Within ML-PBEsol + spin-orbit coupling, ScPt3 [Pm-3m] is found to have a phonon-limited resistivity at 300 K of 16.2 μΩ cm.
Within ML-DFT (r2SCAN), Cu3Ni3Ge2 [Pn-3m] is found to have a phonon-limited resistivity at 300 K of 16.8 μΩ cm.
Ti6B6N2O [R3m, #160] was studied in ML-DFT (r2SCAN), where its phonon-limited resistivity at 300 K equals 23.5 μΩ cm.
Within ML-DFT (r2SCAN), Er4As3Te [Cmmm] is found to have a phonon-limited resistivity at 300 K of 19.5 μΩ cm.
Within ML-PBEsol + spin-orbit coupling, Ca3Y3ScGe6Rh3 [Pm, #6] is found to have a phonon-limited resistivity at 300 K of 73 μΩ cm.
Within ML-DFT (r2SCAN), Hf8Mg8AlGa7 [Cmcm] is found to have a phonon-limited resistivity at 300 K of 56 μΩ cm.
Within ML-DFT (PBEsol), PdMnAs [P-62m, #189] is found to have a phonon-limited resistivity at 300 K of 68 μΩ cm.
Pd7Ge2Bi [I4/mmm, #139] was studied in ML-DFT (r2SCAN), where its phonon-limited resistivity at 300 K equals 15.3 μΩ cm.
Within ML-DFT (PBEsol), RhYB4 [Pbam, #55] is found to have a phonon-limited resistivity at 300 K of 37.5 μΩ cm.
Within ML-PBEsol + spin-orbit coupling, La6Sb6As4Se11 [P-3m1, #164] is found to have a phonon-limited resistivity at 300 K of 75 μΩ cm.
Cu3SiSn5Rh2 [I4/mmm, #139] was studied in ML-DFT (r2SCAN), where its phonon-limited resistivity at 300 K equals 26.3 μΩ cm.
AlMnFe2 [P4/mmm, #123] was studied in ML-DFT (PBEsol), where its phonon-limited resistivity at 300 K equals 40.2 μΩ cm.
Within ML-DFT (PBEsol), La4AsSe3 [I4/mmm, #139] is found to have a phonon-limited resistivity at 300 K of 19.2 μΩ cm.
Within ML-DFT (PBEsol), Sn3Nb2Zr [P-3m1, #164] is found to have a phonon-limited resistivity at 300 K of 57 μΩ cm.
CuLaGe2 [Cmcm, #63] was studied in ML-DFT (r2SCAN), where its phonon-limited resistivity at 300 K equals 34.4 μΩ cm.
Within ML-DFT (r2SCAN), Sr3Sc3Cu4Sn3C3 [Immm] is found to have a phonon-limited resistivity at 300 K of 39.0 μΩ cm.